Estimated by a model fitted to DFT

When the Hf_Mg-Na_Mg pair in rock-salt MgO is calculated with ML-estimated HSE06, the binding energy, neutral complex from neutral partners is 6.04 eV.

We ran estimated HSE06 on a complex of substitutional Si on the Ga site and a single C atom replacing Ga at nearest-neighbour separation in zinc-blende GaAs (F-43m) and found that its binding energy associated with C_Ga(+1) + Si_Ga(+1) → C_Ga–Si_Ga(+2) is -0.2 eV.

When the Fe_Ti-P_O pair in tetragonal SrTiO3 is calculated with ML-estimated HSE06, the binding energy (positive if they attract) (Fe_Ti(0) + P_O(+7) → Fe_Ti–P_O(+7)) is 0.8 eV.

When a nearest-neighbor pair of a Nb atom occupying an Al site and Ga replacing an Al atom in alpha-Al2O3 (R-3c) is calculated with ML-estimated HSE06, the binding energy (positive if they attract) (between neutral defects) is 0.11 eV.

We ran estimated HSE06 on Pt on Si's site next to interstitial Mn in diamond cubic Si (Fd-3m) and found that its binding energy (positive if they attract) (between neutral defects) is 1.57 eV.

When an extra, interstitial Mn atom next to a Na_i interstitial in zinc-blende SiGe (an ordered alloy) is calculated with ML-predicted HSE06, the binding energy when E_F lies at mid-gap is 0 eV.

When the Cd_Ga-Sb_Ga complex in hexagonal GaN is calculated with surrogate HSE06, the binding energy (positive if they attract) (Fermi level at the conduction band's bottom) is 0.92 eV.

When a nearest-neighbor pair of a Cl_i interstitial and S at a Se site in zinc-blende ZnSe is calculated with ML-HSE06, the binding energy (positive if they attract) (S_Se(0) + Cl_i(-1) → S_Se–Cl_i(-1)) is 0.24 eV.

We ran ML-HSE06 on one S atom in place of a host C atom in the first coordination shell of the Fe_i defect in 4H-SiC and found that its binding energy (positive if they attract) (Fermi level at the valence band's top) is -1.71 eV.

When Sn replacing a Si atom beside Ga substituting for Si in α-quartz SiO2 is calculated with ML-predicted HSE06, the binding energy of the 0 complex is 0.15 eV.

We ran ML-predicted HSE06 on Na on Hf's site next to a vacancy of O in monoclinic HfO2 (P21/c) and found that its complex binding energy, Na_Hf(-1) + v_O(+2) → Na_Hf–v_O(+1) is 1.58 eV.

We ran ML-HSE06 on selenium substituting for oxygen paired with tellurium replacing an oxygen atom in bixbyite Sc2O3 and found that its pair binding energy (Se_O(0) + Te_O(+2) → Se_O–Te_O(+2)) is 1.21 eV.

When interstitial Al immediately neighbouring interstitial C in w-AlN is calculated with ML-predicted HSE06, the complex binding energy, Al_i(+2) + C_i(0) → Al_i–C_i(+2) is 3.23 eV.

We ran ML-HSE06 on a Ni interstitial beside Lu in place of one W atom in bulk 2H-WSe2 and found that its binding energy (positive if they attract) (Fermi level at the valence band's top) is 0.51 eV.

When Te on O's site next to Y on Zr's site in monoclinic ZrO2 is calculated with estimated HSE06, the neutral binding energy is 1.81 eV.

When a Se_C substitution next to Sn on the C site in diamond is calculated with estimated HSE06, the binding energy with the Fermi level at the conduction band's bottom is -0.94 eV.

When Ni at a site normally held by Ga adjacent to the Mg-on-Ga substitution in beta-Ga2O3 (C2/m) is calculated with surrogate HSE06, the binding energy when E_F lies at the conduction band's bottom is -0.38 eV.

When B on Zr's site next to La on Hf's site in HfZrO4 (Pc) (an ordered alloy) is calculated with estimated HSE06, the binding energy of the pair in charge state -2 is 0.59 eV.

When the nearest-neighbour pair of C occupying one S site and Sc substituting for W in 2H-WS2 (P63/mmc) is calculated with ML-HSE06, the equilibrium binding energy at the conduction band's bottom is -0.93 eV.

When the F_N-Si_B pair in bulk hexagonal BN is calculated with ML-estimated HSE06, the binding energy, neutral complex from neutral partners is 2.46 eV.

We ran ML-estimated HSE06 on phosphorus on the oxygen site paired with a Te_O substitution in B4 ZnO and found that its binding energy with the Fermi level at the valence band's top is 0.49 eV.

When the nearest-neighbour pair of the W_Ga substitutional defect and a single Se atom replacing P in zinc-blende GaP (F-43m) is calculated with estimated HSE06, the fixed-charge binding energy for Se_P(+1) + W_Ga(0) → Se_P–W_Ga(+1) is 0.32 eV.

We ran surrogate HSE06 on K replacing an Y atom paired with Mg replacing an Y atom in cubic Y2O3 and found that its binding energy (positive if they attract) (K_Y(-2) + Mg_Y(-1) → K_Y–Mg_Y(-3)) is -0.19 eV.

When iron on the silicon site paired with germanium on the silicon site in β-Si3N4 is calculated with surrogate HSE06, the charge-conserving binding energy for Fe_Si(-2) + Ge_Si(-2) → Fe_Si–Ge_Si(-4) is -1.4 eV.